Estimates for ideal, clean interfaces

| crystal | theory | remark | work of separation [J/m²] |
|---|---|---|---|
| platinum digermanide (110) [Pnnm]/sodium(100) [Im3̄m] interface | ML-estimated r2SCAN+rVV10 | - | 1.4 |
| hafnium disilicide (021) [Cmcm]/magnesium sulfide (100) [Fm3̄m] interface | ML-estimated r2SCAN+rVV10 | this method failed a lab check: work of separation | 0.4 |